| Crystal | Space group | Theory | Estimated band gap [eV] |
|---|---|---|---|
| monoclinic Ba$_{2}$Al$_{2}$O$_{5}$ | P2$_{1}$/c, no. 14 | ML-HSE06 | 5.2 |
| rhombohedral MgPt$_{2}$Ge | R$\bar{3}$, no. 148 | ML-HSE06 | 0.0 |
| AgCd3PS6 | Cc | ML-HSE06 | 2.4 |
| monoclinic Ge$_{5}$C$_{4}$S | Cm, no. 8 | ML-HSE06 | 1.1 |
| Ag8Cd3Zn12Ga8SnTe32 | P1 | ML-HSEsol | 1.1 |
| trigonal SrMg$_{2}$O$_{3}$ | P$\bar{3}$m1, no. 164 | ML-HSE06 | 4.9 |
| CaGa4O6 | P-31c | ML-HSE06 | 3.9 |
| monoclinic Ag$_{2}$SiSe$_{2}$Po | Cc, no. 9 | ML-HSE06 | 1.0 |